Estimated by a model fitted to DFT

estimated r2SCAN+rVV10 gives Os(0001) on Zr-ended SrZrO3(101) (orthorhombic perovskite structure) (remark: this method failed a lab check: a work of adhesion's change between two substrates) an interface separation energy of 1.57 J/m^2.